Surrogate-model predictions

| compound | method | remark | work of separation [J/m²] |
|---|---|---|---|
| P63/mmc Cr2AlC(0001) on I-42d CdGeAs2(110) | estimated r2SCAN+rVV10 | this method failed a lab check: work of separation | 3.13 |
| rhombohedral HgIn(101̄4)/rhombohedral CaGa₂As₂(101̄4) interface | estimated r2SCAN+rVV10 | this method failed a lab check: work of separation | 0.85 |
| tetragonal ZrSiSe(001)/rhombohedral InF₃(101̄4) interface | estimated r2SCAN+rVV10 | this method failed a lab check: work of separation | 0.59 |
| P63/mmc C(0001) on I4/mmm Y2BiO2(001) | estimated r2SCAN+rVV10 | - | 1.29 |